These calculated values have been blurred a little, so none is exact.

For reference, the approximate r2SCAN unrelaxed work of adhesion for the interface between crystalline MoTaC2 and Al2O3 (remark: a learned potential made the glass) is about 1.0 J/m^2.
Evaluating the unrelaxed work of adhesion for the interface between RuTi and HfO2 (remark: a learned potential made the glass) with approximate r2SCAN gives about 4.01 J/m^2.
For the interface between crystalline MoTc and HfO2 (remark: a learned potential made the glass), the unrelaxed work of adhesion expected from approximate r2SCAN is about 2.20 J/m^2.
Our approximate r²SCAN+rVV10 estimate of the rigid work of separation for 1L GaS supported on Ti(10-11) (remark: the sheet didn't stay whole) is 6.48 J/m^2.
[approximate r2SCAN] The unrelaxed work of adhesion for the interface between crystalline MoWC2 and ZrO2, with 2 O/nm² at the interface (remark: a learned potential made the glass) is about 2.8 J/m^2.
What does approximate r²SCAN+rVV10 give for the rigid work of separation of monolayer MoSi2N4 on Al(100)? about 0.66 J/m^2.
The approximate r2SCAN prediction for the unrelaxed work of adhesion of crystalline MoW on amorphous ZrO2 with 2 O/nm² between them (remark: a learned potential made the glass) is about 4.15 J/m^2.
[approximate r²SCAN+rVV10] The rigid work of separation for 1L InSe supported on Sn(101) is about 0.64 J/m^2.
The predicted unrelaxed work of adhesion for ZnZr on amorphous HfO2 (remark: a learned potential made the glass), using approximate r2SCAN, is 2.6 J/m^2.
The approximate r²SCAN+rVV10 data give the rigid work of separation for 1L h-BN supported on Y(0001) as about 1.24 J/m^2.
If approximate r2SCAN is used for the interface between largely disordered Tc3Zr and Al2O3, with 7 O/nm² at the interface (remark: a learned potential made the glass), the resulting unrelaxed work of adhesion is 3.37 J/m^2.
The short answer is that the approximate r2SCAN unrelaxed work of adhesion for crystalline HfZr on amorphous ZrO2 with 7 O/nm² between them (remark: a learned potential made the glass) is 3.7 J/m^2.
Applied to the interface between crystalline Ti3Ir and HfO2, with 2 O/nm² at the interface (remark: a learned potential made the glass), approximate r2SCAN gives the unrelaxed work of adhesion as 4.2 J/m^2.
Within the approximate r2SCAN approximation, the unrelaxed work of adhesion for crystalline MoPd on amorphous HfO2 with 7 O/nm² between them (remark: a learned potential made the glass) takes the value about 2.70 J/m^2.
System: 1L PdSe2 supported on RuO2(110); functional: approximate r²SCAN+rVV10; rigid work of separation: 0.62 J/m^2.
Applied to the interface between Fe3Ir and HfO2 (remark: a learned potential made the glass), approximate r2SCAN gives the unrelaxed work of adhesion as about 2.50 J/m^2.
For a system consisting of monolayer InSe on Y(0001) (remark: the sheet didn't stay whole), the approximate r²SCAN+rVV10 rigid work of separation is about 5.2 J/m^2.
